These notes report only estimates from a machine-learned model of what the named methods would give, not calculations or measurements. Some random noise has been added.

Surrogate HSE06 predicts the defect-pair binding energy for SiGe (F-43m) containing one Pd atom in place of a host Si atom and Sb substituting for Ge as nearest neighbours (remark: all defects neutral) to be 1.6 eV.
Surrogate HSE06 predicts the cluster binding energy (isolated neutral vacancy and dopants minus the neutral cluster) for a dopant-vacancy complex of composition SbIn3V in Si (Fd-3m) to be about 6.5 eV.
Note on a single Zn2V defect in silicon after capturing O at an interstitial site: interstitial detachment energy (cost of moving the added interstitial far from the cluster, all species neutral) with surrogate HSE06 is about 2.54 eV.
When a substitutional Sr atom in the first coordination shell of a substitutional Sn atom in silicon is treated with surrogate HSE06, the binding energy (cost of moving the two defects far apart, all species neutral) is 0.4 eV.
The predicted interstitial trapping energy (energy before capture minus energy after, neutral charge states throughout) for the complex formed when the Au interstitial joins a cluster of three Te substituted next to a vacancy in Ge (Fd-3m), using surrogate HSE06, is 2.38 eV.
In surrogate HSE06, the binding energy (separated minus paired, all defects neutral) associated with one Au atom in an interstitial position and one Au atom in an interstitial position in adjacent positions in the SiGe (F-43m) lattice is 1.0 eV.
Density functional theory with surrogate HSE06 puts the total association energy (energy released when the vacancy and all dopants come together, all species neutral) for the SnBe2V complex in germanium at 1.7 eV.
The surrogate HSE06 functional places the trapping energy (energy released when the neutral cluster binds one more neutral interstitial) for the Pd interstitial bound to a complex of one vacancy and two In on adjoining lattice sites in silicon at 2.6 eV.
Note that the surrogate HSE06 defect-defect binding energy for Hf on the Si sublattice with Br on the Ge sublattice as its nearest neighbour in SiGe, ordered as zinc blende (the real alloy is random) (remark: all defects neutral) is 2.4 eV.
The surrogate HSE06 number for the trap binding energy (last interstitial only, all species neutral, positive if trapped) of Si containing the Mo_i defect attached to the vacancy-dopant cluster N3V is about 1.30 eV.
According to surrogate HSE06, the defect binding energy (pair and separate parts all uncharged, positive means bound) for the 1NN complex of the Cr_Ge substitutional defect with Mn occupying one Ge site in Ge equals about 2.21 eV.
Surrogate HSE06 | the nearest-neighbour configuration of substitutional Nb on the Ge site and Cu at a site normally held by Si in SiGe (F-43m) | binding energy (drop in energy from two distant neutral defects to one neutral pair) | 2.13 eV
The surrogate HSE06 value of the incremental binding energy (separate cluster and interstitial minus the combined complex, all neutral) for silicon containing the Cu_i defect attached to a dopant-vacancy complex of composition Ge3V is 3.48 eV.
We report the surrogate HSE06 defect-pair binding energy for interstitial Ru with Li at an interstitial site as its nearest neighbour in SiGe, ordered as zinc blende (the real alloy is random) (remark: all defects neutral) as about 0.5 eV.
